README: all listed values are machine-learned estimates of what the stated method would give and should not be cited as calculations or measurements. Some random noise has been added.

The estimated r²SCAN value of the segregation energy per dopant atom for one Sb atom in place of a host Si atom at the plane of contact between Pt$_7$Cu and SiGe(110) (remark: an idealized interface) is -1.3 eV.
Estimated r²SCAN | substitutional Mg on the Si site at the interface between HfTiO$_4$ and Si(001) (remark: an idealized interface; a learned potential made the glass) | best-site segregation energy | -1.6 eV
In the case of one Pd atom in an interstitial position placed at the YZn$_3$ (relaxed from COD 2106397)-on-Si(110) interface (remark: an idealized interface), the segregation energy (final minus initial energy as the dopant leaves the semiconductor interior for the best interface site) from estimated r²SCAN is -1.9 eV.
Estimated bulk-to-interface transfer energy (dopant energy at the best interface site minus that in the semiconductor) for a substitutional Zn atom where La$_5$Si$_3$ meets Ge(001) (remark: an idealized interface) (estimated r²SCAN): about -1.5 eV.
Modelling one F atom in an interstitial position in the interfacial region of PtSi/Ge(110) (remark: an idealized interface) with estimated r²SCAN, one finds that the segregation energy (minimum dopant energy over interface sites minus its energy within the semiconductor) is -1.0 eV.
